Estimates, from a fitted model

For each compound: ML-estimated volume per atom [Å³]; ML-estimated enthalpy of formation [eV/atom]; ML-estimated polycrystalline bulk modulus [gigapascals]; ML-estimated Debye temperature θ_D [K]
Pb4Nb2Pd2O13 = 13.3 -1.62 111 290
Rb2W0.5Mo0.5I6O18 = 16.1 -0.82 28.1 220
Ca2FO = 14.9 -3.31 85 510
Li6ErCrH4NO6 = 9.7 -1.86 55 490
GeSO = 19.9 -1.16 25.3 300
CsMg2H2O2F3 = 12.3 -2.73 44.3 380
Cs2I4Ni = 46 -1.10 9.9 92
SrFe2Te4 = 28 -0.62 27.2 170
Ba1.9Ag0.1TeS (P4/nmm) = 36 -2.13 37.2 180
Cs3Fe2Mo3O12 = 19.5 -2.05 27.6 230
CsCaTaBr8 = 34 -1.62 10.4 110
Na5Zr4F21 (P2_1) = 13.8 -3.73 37.4 350
Cs4CaGe3O9 = 19.5 -2.20 47.6 270
Na3AgSe2 (P-3m1) = 26 -1.00 26.3 210
MnSi3H11Br3N4 = 14.3 -0.53 16.6 250
Ta1.96Sb0.04Se3 = 21 -0.86 78 220